compound  space group  case  method  surface formation energy [J m⁻²]
CrTc3  P63/mmc  (0001) surface  ML-r2SCAN  2.5
cubic TiFe2Te (211)  Fm-3m  -  ML-r2SCAN  1.1
tetragonal PdRb3Br5 (110)  P4/mbm  -  ML-r²SCAN+rVV10  0.2
monoclinic NiZnLi3O2F3 (001)  P2/m  -  ML-r2SCAN  0.5
hexagonal Gd2Sc (20-21)  P6/mmm  -  ML-r2SCAN  1.0
monoclinic InFeMgO4 (210)  P2/m  -  ML-r²SCAN+U  1.2
cubic GaP (110)  F-43m  -  ML-r²SCAN+rVV10  1.1
hexagonal ReWN2 (11-20)  P6_3/mmc  -  ML-r2SCAN  2.7
tetragonal PaAsS (101)  P4/nmm  -  ML-r²SCAN+rVV10  1.1
tetragonal TlZr2O2 (001)  I4/mmm  -  ML-r2SCAN  1.0
rhombohedral Eu4O (01-18)  R-3m  -  ML-r2SCAN  0.5
tetragonal TiLaO3 (102)  P4/mbm  -  ML-r²SCAN+U  1.3
Zr4Mn4Co9Ge4Os2Pd  R3  (10-10) surface  ML-r²SCAN+rVV10  2.5
tetragonal Be2Co2H (210)  P4/mmm  -  ML-r2SCAN  2.3
monoclinic Cu14La6O7 (11-1)  C2/m  -  ML-r2SCAN  1.0
Y5Rh3Se2  R-3m  (01-15) surface  ML-r2SCAN  1.0